Surrogate-model predictions

formula  theory  remark  result
GdVO$_{4}$ (100) [I4$_{1}$/amd] grown on CaSO$_{4}$ (001) [Cmcm]  ML-r2SCAN+rVV10  -  interface separation energy 0.73 J m⁻²
CuPd(110) on Ta2C(01−12) (anti-CdI2 structure)  ML-r2SCAN+rVV10  this method has passed no lab check, and failed one on pairs that react  work of interfacial separation per unit area 3.83 J m⁻²